Machine-learning estimates, not calculations

rhombohedral LaAlO3 (space group R-3c), Be_La-Sr_Al pair / ML-predicted HSE06 (remark: shallow levels aren't counted) / location of ε(+2/+1) above the valence band edge: 0.54 eV
zircon-type HfSiO4, As atom occupying a Hf site next to O in place of one Si atom / surrogate HSE06 / binding energy (positive if they attract) (between neutral defects): 1.2 eV
4H-silicon carbide (space group P63mc, #186), defect pair of a silicon vacancy and vanadium at the carbon position / ML-HSE06 / binding energy (positive if they attract) (vanadium_C(+1) + v_Si(0) → vanadium_C–v_Si(+1)): 3.92 eV
wurtzite ZnO (space group P63mc), Ga occupying one Zn site with the F interstitial as its nearest neighbour / surrogate HSE06 / binding energy of the pair in charge state +1: 0.06 eV